# Surrogate-model predictions for possibly hypothetical materials (not simulated directly)

We ran ML-r²SCAN+rVV10 on BiSnSe3 (space group P21/m) and found that its intensity reflection coefficient at 550 nm is 43.8 %.
When MgIn2Si2 (space group P-3m1) is calculated with ML-r2SCAN, the intensity reflection coefficient at 550 nm is 59.0 %.
When Y3PdCu3 (space group Imm2) is calculated with ML-r2SCAN, the intensity reflection coefficient at 550 nm is 55.6 %.
We ran ML-r2SCAN on tetragonal AuWRhRe3GaZr (space group No. 119) and found that its intensity reflection coefficient at 550 nm is 57.1 %.
We ran ML-r2SCAN on orthorhombic Rh14AgZr (space group No. 38) and found that its intensity reflection coefficient at 550 nm is 73.5 %.
When tetragonal RuHf2Si4Ge2 (space group No. 139) is calculated with ML-r2SCAN, the intensity reflection coefficient at 550 nm is 52.6 %.
We ran ML-r2SCAN on tetragonal AlIn9Hf2 (space group No. 123) and found that its intensity reflection coefficient at 550 nm is 71.8 %.
We ran ML-r²SCAN+rVV10 on tetragonal PtLu6S5 (space group No. 139) and found that its intensity reflection coefficient at 550 nm is 48.3 %.
When CaSrPdSi (space group R3m) is calculated with ML-r²SCAN+rVV10, the intensity reflection coefficient at 550 nm is 57.7 %.
When hexagonal Co2As (space group No. 189) is calculated with ML-r2SCAN, the intensity reflection coefficient at 550 nm is 54.2 %.
We ran ML-r2SCAN on monoclinic Zr2Sc3 (space group No. 15) and found that its intensity reflection coefficient at 550 nm is 57.9 %.
We ran ML-r2SCAN on orthorhombic GaIn2CuSr (space group No. 44) and found that its intensity reflection coefficient at 550 nm is 58.6 %.
When rhombohedral GaAu2Ba (space group No. 166) is calculated with ML-r2SCAN, the intensity reflection coefficient at 550 nm is 59.1 %.
When tetragonal Co5Zr4La (space group No. 123) is calculated with ML-r2SCAN, the intensity reflection coefficient at 550 nm is 49.6 %.
When rhombohedral PtCu2Sc4Si (space group No. 166) is calculated with ML-r2SCAN, the intensity reflection coefficient at 550 nm is 43.6 %.
When tetragonal Ga2ZnRu4Sc (space group No. 123) is calculated with ML-r2SCAN, the intensity reflection coefficient at 550 nm is 38.8 %.